Estimates, from a fitted model

Table. ML-estimated mean atomic volume [Å³].
Ho<sub>2</sub>Sr<sub>2</sub>SiO<sub>7</sub> 13.69
Ag<sub>2</sub>Zr 18.51
Sm2AlGe2 22.1
Mg<sub>2</sub>TaN<sub>3</sub> 10.61
Li2MgGd2Si4O12F2 11.64
GePtSe<sub>4</sub> 22.3
TbGa2Os2 17.38
S<sub>5</sub>H<sub>8</sub>F<sub>4</sub> 13.11
ScW5 16.74
Fe<sub>2</sub>Li<sub>3</sub>H<sub>7</sub>Pb<sub>6</sub>O<sub>6</sub> 14.00
Mg<sub>4</sub>Mn<sub>2</sub>CoO<sub>9</sub> 10.00
Ba<sub>3</sub>GdHf<sub>2</sub>O<sub>9</sub> 15.52
Tl<sub>2</sub>Zr<sub>2</sub>SiO<sub>8</sub>F<sub>2</sub> 12.37
NaV<sub>2</sub>O<sub>6</sub> 12.77
MgS<sub>2</sub> 18.75
LaPH<sub>5</sub>CO<sub>7</sub> [No. 2] 10.79